All results below come from a machine-learned surrogate that estimates what the named method would give; none is a calculation or measurement. Some random noise has been added.

Checked the ML-r2SCAN interfacial work of separation (both surfaces relaxed, impurity retained by the one that binds it more strongly) for an overlayer of CoAl(110) on Mo-ended Mo3Si(001) (A15 structure) with 0.21 ML of Cl at the buried interface (remark: not checked against measurements) and got 0.8 J/m².
ML-r2SCAN work of separation (relaxed separated slabs minus the joined interface, per unit area, with the impurity on its preferred side) for V-ended aluminium diboride-type VB2(0001) covered first with S at a dose of 9.0e14 cm^-2 and then with Pt3Sn(111) (remark: not checked against measurements): about 0.69 J/m2.
Modelling the Au_i defect trapped by the vacancy-centred Sn4V cluster in germanium with ML-HSE06, one finds that the trap binding energy (last interstitial only, all species neutral, positive if trapped) is 2.9 eV.
Entry for a complex of substitutional H on the Ge site and one Cd atom in place of a host Si atom at nearest-neighbour separation in SiGe: ML-HSE06 binding energy (separated minus paired, all defects neutral) = 1.61 eV.
Checked the ML-HSE06 neutral-pair binding energy (positive when the pair is more stable than its separate neutral parts) for an adsorbed Li atom with a single Ca atom replacing W as its nearest neighbour in monolayer WS2 and got 2.3 eV.
As for one Pd atom in an interstitial position added to a vacant site bordered by two Se in substitutional positions in Si, the interstitial detachment energy (cost of moving the added interstitial far from the cluster, all species neutral) with ML-HSE06 comes out at about 2.6 eV.
When one Bi atom in place of a host N atom adjacent to an interstitial H atom in bulk hexagonal BN is treated with ML-HSE06, the neutral-pair binding energy (positive when the pair is more stable than its separate neutral parts) is 1.1 eV.
Estimated work of adhesion (energy per area to part the interface into relaxed surfaces, leaving the impurity where the energy is lower) for the Bi(0001)/tetragonal zirconia-type ZrO2(101) junction incorporating Cl impurities at 9.5e14 cm⁻² (remark: not checked against measurements) (ML-r2SCAN): about 0.3 J/m2.
Turning to substitutional Ag directly beside the Mn interstitial in germanium (remark: all defects neutral), the ML-HSE06 pairwise binding energy amounts to 1.9 eV.
Density functional theory with ML-r2SCAN+rVV10 puts the work of separation for the Rh(111)/cubic perovskite-type KTaO3(110) interface with 11.9 atoms/nm² of P (remark: this method failed a lab check: a work of adhesion's change between two substrates) at 0.75 J/m².
Applied to C substituting for Si at an interface site in the amorphous Al0.6Nd0.4O1.5/Si(001) stack (remark: an idealized interface; a learned potential made the glass), ML-r2SCAN gives the interface segregation energy (lowest-energy interface site minus semiconductor bulk site) as -1.06 eV.
